Estimates from a network trained on simulations for possibly hypothetical materials (not calculations)

Compound & Method & Remark & Result \\
\hline
amorphous La-Si-Al-O (cation ratio La:Si:Al = 52:29:19) & ML-DFT (r2SCAN) & a learned potential made the glass & predicted gap with tail states 4.39 eV \\
amorphous Ta53Si39Ti8 oxynitride with 27% N & ML-DFT (r2SCAN) & a learned potential made the glass & predicted gap with tail states 2.39 eV \\
amorphous Al21.8Si17.1O49.5N11.6 & ML-hybrid DFT (HSE06) & a learned potential made the glass & predicted gap with tail states 4.57 eV \\
amorphous silicon-sulfur (71 at.% Si and 29 at.% S) & ML-r2SCAN+D3 & a learned potential made the glass & predicted gap without tail states 1.75 eV \\
amorphous Y26Si11.7O62.3 & ML-hybrid DFT (HSE06) & a learned potential made the glass & predicted gap with tail states 5.40 eV \\
amorphous La14.6Si11.1Ta6.6Ti2.4O65.3 & ML-hybrid DFT (HSE06) & a learned potential made the glass & predicted gap with tail states 5.05 eV \\
amorphous Al27.5Ga5.7Y4.9Sr2.4O59.5 & ML-DFT (r2SCAN) & a learned potential made the glass & predicted gap with tail states 3.97 eV \\
amorphous Al17Ta12.6Si3.4Ti1O65.9 & ML-hybrid DFT (HSE06) & a learned potential made the glass & predicted gap with tail states 4.80 eV \\